Estimates from a network trained on simulations for possibly hypothetical materials (not first-principles results).

Formula; Space group; Method; VB1–VB2 splitting in the spin channel of the VBM [eV]
iron tungsten oxide (Fe2WO4); No. 12; ML-r²SCAN+U; 0.099
LiAc2RuO6; P21/c; ML-r²SCAN+U; 0.014
K5Rb5Na2Ce4W12O48; No. 2; ML-r²SCAN+U; 0.070
strontium cobalt technetium oxide (SrCoTcO6); No. 149; ML-r²SCAN+U; 0.096
Cs2FeF6; I4/mmm; ML-r²SCAN+U; 1.338
lanthanum copper palladium oxide (La2CuPdO6); No. 11; ML-r2SCAN; 0.027
calcium vanadium oxide (CaVO3); No. 2; ML-r²SCAN+U; 0.021
CdZnCr4O8; F-43m; ML-r2SCAN; 0.004
K2MnCoCl6; R3; ML-r²SCAN+U+rVV10; 0.040
indium copper ruthenium bromide (InCu2RuBr8); No. 2; ML-r²SCAN+U+rVV10; 0.058
CsPu(SO4)2; No. 2; ML-r2SCAN; 0.039
manganese palladium fluoride (MnPdF4); No. 7; ML-r2SCAN; 0.084